Machine-learning estimates, not calculations

Calculations on N on O's site next to N on O's site in m-HfO2 with ML-predicted HSE06 (remark: shallow levels aren't counted) yield a ε(+1/-2) above the valence band maximum of 2.59 eV.